Estimated by a model fitted to DFT

- aluminium nitride, N-site vacancy next to Sn substituting for Al: surrogate HSE06 binding energy Eb for Sn_Al[+] + V_N[+] -> (Sn_Al–V_N)[2+] (positive = bound) 0.47 eV
- 3C-carborundum, diffusion of the Ni_C-V_C complex, neutral charge state: surrogate r²SCAN migration barrier 4.86 eV
- monoclinic HfO2 [P21/c], Ca on Hf's site next to I on O's site: ML-estimated HSE06 binding energy Eb for Ca_Hf[2-] + I_O[-] -> (Ca_Hf–I_O)[3-] (positive = bound) 0.51 eV
- monoclinic zirconium oxide [P2₁/c, No. 14], S substituting for O next to Nb substituting for Zr: estimated HSE06 binding energy Eb for neutral defects (positive = bound) 0.31 eV
- ZnSe [F-43m], P migration by the vacancy mechanism, zinc-blende, on Se's site, paired with a vacancy of Se, charge +3: ML-estimated r²SCAN migration barrier 1.52 eV
- gallium(III) phosphide, Coᵢ migration, neutral charge state: surrogate r²SCAN migration barrier 0.39 eV
- magnesia, Fe interstitial defect next to Cd substituting for Mg: estimated HSE06 binding energy Eb for Cd_Mg[-] + Feᵢ[0] -> (Cd_Mg–Feᵢ)[-] (positive = bound) 0.52 eV
- cubic Sc2O3 [Ia-3], La on Sc's site next to Sn on Sc's site: estimated HSE06 binding energy Eb for La_Sc[0] + Sn_Sc[+] -> (La_Sc–Sn_Sc)[+] (positive = bound) 0.14 eV
- tetragonal rutile stannic oxide, Zn substituting for Sn next to Be substituting for Sn: ML-estimated HSE06 binding energy Eb for Be_Sn[-] + Zn_Sn[-] -> (Be_Sn–Zn_Sn)[2-] (positive = bound) 0.9 eV
- Si2N2O [Cmc21], vanadium migration by the interstitial mechanism, orthorhombic, charge +1: ML-r²SCAN migration barrier 0.52 eV
- c-boron nitride, O interstitial defect next to W substituting for B: ML-predicted HSE06 (remark: shallow levels aren't counted) donor level (+/0) above Ev 3.5 eV
- beta-gallia [C2/m, No. 12], Mo substituting for Ga next to Mg substituting for Ga: surrogate HSE06 (remark: shallow levels aren't counted) donor level (+/0) above Ev 2.45 eV
- zinc-blende boron monoarsenide, Nᵢ migration, neutral charge state: ML-predicted r²SCAN migration barrier 1.66 eV
- carbon [Fd3̄m, No. 227], Sc substitutional next to a Be substitutional: surrogate HSE06 binding energy Eb for Be_C[-] + Sc_C[-] -> (Be_C–Sc_C)[2-] (positive = bound) 0.86 eV
- elemental silicon, Mn substitutional next to a Hf substitutional: surrogate HSE06 binding energy Eb for Fermi level at the conduction band minimum (positive = bound) 0.31 eV
- 2H-molybdenum(IV) sulfide [P6₃/mmc, No. 194], H interstitial defect next to Ge substituting for Mo: estimated HSE06 binding energy Eb for neutral defects (positive = bound) 1.55 eV
- zircon (ZrSiO₄), Zr-site vacancy next to Ta substituting for Zr: surrogate HSE06 binding energy Eb for Ta_Zr[0] + V_Zr[4-] -> (Ta_Zr–V_Zr)[4-] (positive = bound) 0.22 eV
- germanium, C interstitial defect next to a Sn substitutional: surrogate HSE06 binding energy Eb for Sn_Ge[0] + Cᵢ[+] -> (Sn_Ge–Cᵢ)[+] (positive = bound) 0.22 eV
- sapphire (aluminium oxide), H interstitial defect next to a Cu interstitial defect: estimated HSE06 (remark: shallow levels aren't counted) transition level (4+/3+) below Ec 7.73 eV
- indium gallium zinc oxide [P2/m, No. 10], Ga-site vacancy next to Mn substituting for Ga, an ordered alloy: ML-predicted HSE06 binding energy Eb for Mn_Ga[2+] + V_Ga[0] -> (Mn_Ga–V_Ga)[2+] (positive = bound) 0.6 eV
- hafnon (hafnium orthosilicate), Sn substituting for Hf next to Lu substituting for Hf: surrogate HSE06 (remark: shallow levels aren't counted) acceptor level (0/-) above Ev 0.45 eV
- 2H-tungsten(IV) selenide, Si substituting for W next to Ge substituting for W: ML-estimated HSE06 binding energy Eb for neutral defects (positive = bound) 0.05 eV
- beta-Si3N4 [P63/m], Si on N's site next to interstitial Mn: estimated HSE06 binding energy Eb for Si_N[-] + Mnᵢ[-] -> (Si_N–Mnᵢ)[2-] (positive = bound) 0.4 eV
- cuprite (dicopper oxide), N substituting for O next to C substituting for O: estimated HSE06 binding energy Eb for C_O[0] + N_O[+] -> (C_O–N_O)[+] (positive = bound) 1.28 eV
- gallium(III) arsenide, Na interstitial defect next to a Mn interstitial defect: ML-HSE06 (remark: shallow levels aren't counted) donor level (+/0) above Ev 1.34 eV
- rutile titania, Moᵢ migration, 2+ charge state: ML-HSE06 migration barrier 1.8 eV
- alpha-quartz SiO2 [P3221], As on Si's site next to interstitial K: surrogate HSE06 (remark: shallow levels aren't counted) transition level (0/2-) above Ev 7.1 eV
- ordered zinc-blende InGaAs₂, Seᵢ migration, neutral charge state: surrogate HSE06 migration barrier 0.71 eV
- aluminium arsenide, Te substituting for As next to Mo substituting for Al: surrogate HSE06 binding energy Eb for neutral defects (positive = bound) 1.11 eV
- fluorite-type calcium difluoride, Zrᵢ migration, 2+ charge state: ML-r²SCAN migration barrier 2.19 eV
- zinc-blende GaSb [F-43m], Ba on Ga's site next to Nb on Ga's site: ML-predicted HSE06 binding energy Eb for Ba_Ga[-] + Nb_Ga[0] -> (Ba_Ga–Nb_Ga)[-] (positive = bound) 0.04 eV
- gallium(III) nitride, W substituting for Ga next to Sn substituting for Ga: estimated HSE06 binding energy Eb for neutral defects (positive = bound) 0.12 eV